Properties predicted by machine learning for materials that may not exist (not first-principles results).

At the ML-r²SCAN level, SrCa(CO3)2 [Fdd2] shows an ε∞ of 2.6.

According to ML-HSE06, on the structure from r2SCAN+U, CuTa₃O₆ [No. 12] has an ε∞ of 7.5.

At the ML-r²SCAN level, Ga₃SiAsTeSe₂ [No. 156] shows a r2SCAN electronic dielectric constant of 8.

At the ML-HSE level, Ba14Li3Mg6Au3O26 [P42/n] shows an ε∞ of 3.9.

According to ML-r²SCAN, InNaSe₂ [No. 141] has a r2SCAN electronic dielectric constant of 7.9.

At the ML-r²SCAN level, Tm₇PrB₈N₁₆ [No. 166] shows a r2SCAN electronic dielectric constant of 5.3.

At the ML-r2SCAN+U and HSE06 level, BaMnRuO6 [P312] shows an ε∞ of 5.8.

At the ML-HSE06, on the structure from r2SCAN level, GaBi₃O₆ [No. 36] shows a high-frequency dielectric constant (HSE06) of 5.3.

At the ML-r2SCAN and r2SCAN+rVV10 level, InGaAsP [R3m] shows an ε∞ of 11.

At the ML-r²SCAN level, CaCN2 [R-3m] shows an ε∞ of 3.2.

According to ML-PBEsol+U, TiPdNi₂O₆ [No. 146] has an ε∞ of 11.

At the ML-r²SCAN level, RbTlCd2Te4 [I-42m] shows a r2SCAN electronic dielectric constant of 8.0.

According to ML-r²SCAN, SnMnSi₃S₉ [No. 188] has an ε∞ of 5.9.

At the ML-HSE level, CoYSr₂O₅ [No. 14] shows an ε∞ of 3.9.

According to ML-r2SCAN and r2SCAN+rVV10, IrSb₇Te₁₆F₄₈ [No. 1] has an ε∞ of 4.1.

At the ML-HSE level, AlBaNaTeO₆ [No. 2] shows an ε∞ of 3.5.